Learned estimates of DFT results for possibly hypothetical materials (not simulated directly).

When Ti3Rh5 on an AlN(000-1) substrate is calculated with ML-r2SCAN with HSE06 band edges (remark: this method failed a lab check), the Ec − EF at the interface is 2.5 eV. When amorphous Al2O3-P2O5-TiO2 (14.8 mol% TiO2 and 10.2 mol% P2O5, balance Al2O3) is calculated with ML-r2SCAN (remark: a learned potential made the glass), the static relative permittivity is 9. When alpha-CaF2 is calculated with ML-r2SCAN, the average lattice thermal conductivity κL at 300 K without isotope scattering (Boltzmann transport equation, r2SCAN) is 10 W/mK. We ran ML-HSE06 + SOC on a Si0.75Ge0.25/Si heterostructure on a (110) Ge substrate (remark: this method failed a lab check) and found that its VBO (Si0.75Ge0.25 relative to Si) is 0.1 eV. We ran ML-r2SCAN on BaY4Si2O11 [I4/mmm] and found that its predicted band gap is 4.8 eV. When Ba2ZrSe2Te2 [I-42d] is calculated with ML-r2SCAN+rVV10, the CBM effective mass is 0.7 m0. We ran ML-r2SCAN+rVV10 on Pm-3m Ti3AlN(100) on R-3m RbDyO2(10-14) (remark: this method failed a lab check) and found that its work of separation is 1.3 J m-2. When the monoclinic TlPF6(111) surface [C2/c, No. 15] is calculated with ML-r2SCAN+rVV10, the specific surface energy is 0.2 J m-2. When an Al0.9375Ga0.0625As0.6875P0.3125/MgS heterostructure on a (001) InP substrate is calculated with ML-HSE06 + SOC (remark: this method failed a lab check), the CBO (MgS relative to Al0.9375Ga0.0625As0.6875P0.3125) is 0.5 eV. We ran ML-HSE06 on tetragonal MoWMgN4H2 [I-42d, No. 122] and found that its predicted band gap is 1.5 eV. We ran ML-r2SCAN+rVV10 on triclinic TeO10Mn2 [P-1, No. 2] and found that its predicted band gap is 1.4 eV. We ran ML-r2SCAN+rVV10 with HSE06 band edges on monolayer SnO in contact with Ti3C2Cl2 (remark: this method failed a lab check) and found that its Ec − EF at the interface is 2.5 eV.